LiGa4Au2H13 [P63/mmc] / ML-r2SCAN shifted to the HSE06 gap / Abbe's number: 14.7
Sr8O7(O2) [I-43d] / ML-r2SCAN shifted to the HSE06 gap / Abbe's number: 35.3
rhombohedral InB2P3H6O9 [#148] / ML-r2SCAN+rVV10 shifted to the HSE06 gap / Abbe's number: 67
monoclinic C2H7O8PCa [#14] / ML-r2SCAN+rVV10 shifted to the HSE06 gap / Abbe's number: 71